According to ML-r²SCAN+rVV10, amorphous Sb65B22Li13 oxide (remark: a learned potential made the glass) has a volumetric mass density of 4.92 g/cc.
According to ML-r2SCAN, the interface between La4Rh3 and Si(001) has an interfacial energy of -0.36 J/m2.
According to ML-r2SCAN, intermetallic MnPd3Pt4 in P4/mmm has an E_f of -0.25 eV atom⁻¹.
According to ML-PBEsol, intermetallic BaIrIn2(010) in Cmcm has an electron work function of 2.12 eV.
At the ML-r²SCAN+rVV10 level, a neutral vacant tellurium site in ordered Y2SbTe0.5Se0.5 in P2/m (tellurium-rich environment) shows an energy of formation of 4.24 eV.
According to ML-r²SCAN with HSE06 band edges, Ce on Zn's site in Zn2(Se2O5)(SeO3) in P-1 (in the growth that favours it most) (remark: further charges may be stable) has a defect formation enthalpy with the Fermi energy at midgap of 2.21 eV.
At the ML model of a dielectric-dependent hybrid+SOC level, the SrSnO3/CaTi0.25Zr0.75O3 heterojunction, strained to LaInSe3 (001) (remark: this method failed a lab check) shows a barrier height for electrons going from SrSnO3 to CaZr0.75Ti0.25O3 of 0.99 eV.
According to ML-HSE06+SOC, the ZnSe0.75S0.25/Mg0.875Cd0.125S heterojunction, strained to GaAs (001) (remark: this method failed a lab check) has a barrier height for holes going from ZnS0.25Se0.75 to Cd0.125Mg0.875S of 1.37 eV.